Estimates for ideal, clean interfaces

film of cubic Au(111) on cubic CoGa(110) / ML-r2SCAN+rVV10 / work of separation 2.46 J/m²
film of hexagonal Ru(0001) on tetragonal Ir3Si(110) / ML-r2SCAN+rVV10 / work of separation 5.5 J/m²
film of hexagonal Hf(10-10) on cubic HoTe(100) / ML-r2SCAN+rVV10 / work of separation 1.92 J/m²
film of cubic Co2MnSn(100) on tetragonal CoGa3(001) / ML-r2SCAN+rVV10 / work of separation 4.03 J/m²